Rough figures, taken from calculations and perturbed at random

{"compound": "ferroelectric orthorhombic HfO₂", "system": "(La(Hf) + Sr(Hf)) complex", "method": "approximate HSE06", "remark": "the host may rearrange around La_Hf–Sr_Hf(0); the host may rearrange around La_Hf(+2); the host may rearrange around Sr_Hf(+2)", "pairing energy (positive means attraction) for Fermi level at the host's own trapped hole's level [eV]": -0.73}